## Cd$_{12}$ScZrTi$_4$O$_7$N$_{11}$ (#6)
ML-HSE06 hybrid DFT results
predicted band-gap energy: 1.87 eV

## Sc2OSe2 (Pnma)
ML-HSE06 hybrid DFT results
predicted band-gap energy: 1.92 eV

## Gd2W3O12 (P213)
ML-GW (G0W0 from r2SCAN) results
predicted band-gap energy: 7.60 eV

## MoS$_3$ (#193)
ML-HSE06 hybrid DFT results
predicted band-gap energy: 0.88 eV

## Fe$_4$OCl$_6$ (#15)
ML-HSE06 hybrid DFT results
predicted band-gap energy: 3.41 eV

## Y$_3$InSi$_6$N$_{12}$ (#4)
ML-HSE06 hybrid DFT results
predicted band-gap energy: 4.21 eV

## CaY$_2$HfO$_6$ (#146)
ML-GW (G0W0 from r2SCAN) results
predicted band-gap energy: 7.02 eV

## Ca$_2$ZrTiO$_6$ (#225)
ML-G0W0 with spin-orbit coupling results
predicted band-gap energy: 4.53 eV